Rough figures, taken from calculations and perturbed at random

With approximate HSE06, we obtain for the interstitial Br atom [-1] in MgO (Fm-3m) (rock-salt) a hopping barrier for long-range diffusion (in all three dimensions) of 1.92 eV.
Calculations on the He interstitial in CoSi2 (fluorite-type) with approximate r2SCAN yield a diffusion barrier (in all three dimensions) of 3.5 eV.
Calculations on Fe(i)^+2 in Si2N2O (orthorhombic, unpaired electrons: 4) with approximate HSE06 yield an activation energy for migration (along [0 0 1]) of 0.86 eV.
Calculations on Ga on Nb moving with a neighbouring V_Nb in bcc Nb with approximate r2SCAN yield an activation energy for migration (in all three dimensions) of 1.03 eV.